Estimates, from a fitted model

For each compound: ML-estimated ionization energy [electron volts]; ML-estimated modulus of elasticity [gigapascals]; ML-estimated fundamental band gap [eV]
Cu1.9Li0.1SnS3 is 5.5 66 1.1
Hf3Cd3CuF20 [P63/m] is 8.6 64 4.6
BaCd2Re3P6 is 3.9 152 0.41
CsLi2Sb is 2.8 27.6 1.4
HoCsSe2 [P21] is 5.0 57 3.0
GeH6CI3N [Pm-3m] is 5.4 15.4 1.4
ZrS0.24Se1.76 [P-3m1] is 6.2 59 1.1
Ba0.25Fe0.75CuSeF is 4.8 68 1.6